ML estimates for real and hypothetical materials.

Formula	Method	Remark	ρ [g cm⁻³]
a-Hf0.54Ta0.35La0.11O2.12	ML-r2SCAN+rVV10	a learned potential made the glass	8.6